Estimated by a model fitted to DFT

According to estimated r²SCAN+rVV10, Pm-3m TbHg(110) on a Pnma Fe3C(010) substrate has a work of separation of 3.16 J/m².

At the estimated r²SCAN+rVV10 level, the SrHfO3(001)/Li(110) interface (remark: this method failed a lab check: a work of adhesion's change between two substrates) shows a work of separation of 1.2 J/m².

At the estimated r²SCAN+rVV10 level, Pnnm FeP2(101) on a Pa-3 SrN2O6(100) substrate shows a work of separation of 0.47 J/m².

At the estimated r²SCAN+rVV10 level, Pd(001) on ZnF2(100) (rutile structure) (remark: this method has passed no lab check, and failed one on pairs that react) shows a work of separation of 0.61 J/m².

At the estimated r²SCAN+rVV10 level, Pm-3n V3Sn(110) on Pm-3m FeRh(110) shows a work of separation of 4.73 J/m².

At the estimated r²SCAN+rVV10 level, Fm-3m Pt(111) on Pm-3m HfRu(111) shows a work of separation of 4.79 J/m².

According to estimated r²SCAN+rVV10, Pm-3m TmIn3(110) on P42/mnm TiO2(110) (remark: this method failed a lab check: work of separation) has a work of separation of 1.61 J/m².

At the estimated r²SCAN+rVV10 level, P43212 Y2Ge2O7(001) on Fm-3m NaBr(100) shows a work of separation of 0.5 J/m².